Machine-learning estimates, not calculations

compound, space group, case, theory, remark, result
molybdenite (moly disulfide), P6_3/mmc, N_S-Vac_Mo associate, ML-HSE06, shallow levels aren't counted, E(3-/2-) - E_VBM 1.27 eV
beta-gallium sesquioxide, C2/m, Vac_Ga-Li_i associate, estimated HSE06, -, "E_bind ((Vac_Ga–Li_i)^- from Vac_Ga^2- + Li_i^+, energy cost of separating the pair) 2.42 eV"
diamond-cubic Ge, Fd-3m, Sn on Ge's site next to Zn on Ge's site, ML-HSE06, -, "E_bind ((Sn_Ge–Zn_Ge)^2- from Sn_Ge^0 + Zn_Ge^2-, energy cost of separating the pair) -0.08 eV"
monoclinic HfO2, P21/c, interstitial H next to interstitial Ni, surrogate HSE06, shallow levels aren't counted, E(+/2+) - E_VBM 2.87 eV
LaAlO3 (lanthanum aluminium oxide), R-3c, "migration of the sulfur interstitial, rhombohedral, 2+ charge state", estimated HSE06, -, migration barrier 1.58 eV
zinc-blende cadmium(II) telluride, F-43m, Nb_Cd-Si_Cd associate, ML-predicted HSE06, -, "E_bind (neutral pair from neutral constituents, energy cost of separating the pair) 0.08 eV"
rock-salt magnesium monoxide, -, complex of a copper substitutional on magnesium and a vanadium interstitial, ML-estimated HSE06, -, "E_bind (EF at midgap, energy cost of separating the pair) 1.44 eV"
HfSiO4, I41/amd, Ga on Si's site next to La on Si's site, ML-estimated HSE06, -, "E_bind ((Ga_Si–La_Si)^2+ from Ga_Si^0 + La_Si^2+, energy cost of separating the pair) 0.48 eV"